SnIn4Te7 [No. 7] / ML-r2SCAN+rVV10 / predicted spin-orbit-corrected direct band-gap energy 1.26 eV
Sr2Hg2I6O [P-1] / ML-hybrid DFT (HSE06) / optical index n 2.07
SrBa3O3 [No. 221] / ML-DFT (r2SCAN) / smallest principal value of unscreened ħω_p 2.77 eV
GaGeAsS [No. 156] / ML-r2SCAN+rVV10 / specific heat capacity at constant volume c_V (T = 298 K) 0.367 J g⁻¹ K⁻¹
Fr2AcScBi3Te4S6 [C2/c] / ML-r2SCAN+rVV10 / E_CB2 − E_CB1 0.17 eV
Hf3ON3 [No. 123] / ML-DFT (r2SCAN) / imaginary part of the dielectric constant due to interband transitions at 2 eV 1.38
InAs/GaP on Si0.5Ge0.5(001) / ML-HSE06 + spin-orbit coupling / predicted bandgap of InAs 0.327 eV
V3Zr12Pb16AgO48 [No. 1] / ML-DFT (r2SCAN) / max. atomic moment 0.97 μ_B
AuCu2O5 [I4/mmm] / ML-DFT (r2SCAN) / imaginary part of the dielectric constant due to interband transitions at 0.5 eV 19.7
Mn8AgLa7O24 [No. 156] / ML-r2SCAN+U / magnetization 0.770 T
Sr2OI2 [No. 72], 300 K / ML-r2SCAN+rVV10 / Λ_median of heat-carrying phonons 5.7 nm
SrGe6N8 [Imm2] / ML-DFT (r2SCAN) / wavenumber of the highest-lying longitudinal polar phonon 953 1/cm
CdHgMg2Se4 [No. 121], Li-on-Mg substitution (LiMg), growth conditions giving the lowest defect formation energy / ML-r2SCAN+rVV10 with HSE06 band edges (remark: further charges may be stable) / formation energy at the VBM for charge state 0 1.03 eV
Y3Al2Ag4 [C2/m] / ML-DFT (r2SCAN) / largest intraband plasma frequency 4.38 eV
Cu2ZnSiGa2S2 [No. 5], neutral vacant Ga site (VGa) / ML-DFT (r2SCAN) / vacancy-induced change in total magnetic moment 0.002 μ_B
ZnRhSnSc [No. 216] / ML-DFT (r2SCAN) / cell volume per atom 17.1 Å³ per atom